Estimated by a model fitted to DFT

We ran ML-predicted HSE06 on a defect pair of substitutional Sc on the Si site and substitutional Hf on the Si site in low quartz (SiO2) and found that its binding energy Eb (> 0 is attractive) for Hf_Si^{0} + Sc_Si^{1+} -> (Hf_Si–Sc_Si)^{1+} is 0.67 eV.
When S on P's site next to a vacancy of Ga in zinc-blende GaP (F-43m) is calculated with estimated HSE06, the binding energy Eb (> 0 is attractive) for Fermi energy at the conduction band edge is 1.77 eV.
When Co diffusing interstitially in zinc-blende AlAs (+1 charge state) is calculated with surrogate r²SCAN, the migration barrier is 0.6 eV.
When C diffusing interstitially in rutile GeO2 (-2 charge state) is calculated with estimated r²SCAN, the migration barrier is 1.75 eV.
When Cr diffusing interstitially in polar orthorhombic HfO2 (+1 charge state) is calculated with ML-HSE06, the migration barrier is 2.69 eV.
When a defect pair of substitutional Se on the O site and substitutional Ca on the Zn site in B4 ZnO is calculated with ML-HSE06 (remark: shallow levels aren't counted), the (3+/2+) CTL below the CBM is 2.49 eV.
When Al on B's site next to interstitial vanadium (V, which isn't a vacancy) in BN (F-43m) is calculated with estimated HSE06, the binding energy Eb (> 0 is attractive) for Al_B^{0} + vanadium_i^{3+} -> (Al_B–vanadium_i)^{3+} is 0.13 eV.
We ran ML-HSE06 on a defect pair of substitutional Si on the Ga site and substitutional Sb on the Ga site in zinc-blende GaAs and found that its binding energy Eb (> 0 is attractive) for Sb_Ga^{2+} + Si_Ga^{1+} -> (Sb_Ga–Si_Ga)^{3+} is -0.56 eV.
We ran ML-estimated r²SCAN on H migration by the interstitial mechanism in InP (F-43m) (zinc-blende, charge -1) and found that its migration barrier is 1.17 eV.
We ran surrogate HSE06 on a defect pair of substitutional Re on the Zn site and substitutional Mg on the Zn site in ZnGaInO4 (No. 10) (ordered alloy phase) and found that its binding energy Eb (> 0 is attractive) for neutral defects is 0.04 eV.
When a defect pair of substitutional Sb on the Hf site and substitutional F on the O site in hafnon (HfSiO4) is calculated with estimated HSE06, the binding energy Eb (> 0 is attractive) for Fermi energy at the valence band edge is -0.38 eV.
We ran surrogate HSE06 on La on Ti's site next to interstitial Li in rutile TiO2 (P42/mnm) and found that its binding energy Eb (> 0 is attractive) for neutral defects is 2.95 eV.